Nb4CuZn (P4/mmm) by ML-r²SCAN => speed of sound (longitudinal) 5.25 km/s
Nb2PtIn (F222) by ML-r²SCAN => speed of sound (longitudinal) 4.77 km/s
BaLiMg2SiAu2 (I-4m2) by ML-r²SCAN => speed of sound (longitudinal) 3.60 km/s
V4SiS8 (F-43m) by ML-r2SCAN+rVV10 => speed of sound (longitudinal) 6.23 km/s
La2AgAuP2 (P-6m2) by ML-r²SCAN => speed of sound (longitudinal) 4.31 km/s
Ti28In7Te15Pd4Se3 (C2/m) by ML-r²SCAN => speed of sound (longitudinal) 4.45 km/s
CaIrAsTh (P4/nmm) by ML-r²SCAN => speed of sound (longitudinal) 3.79 km/s
strontium yttrate (Cmcm) by ML-r²SCAN => speed of sound (longitudinal) 6.37 km/s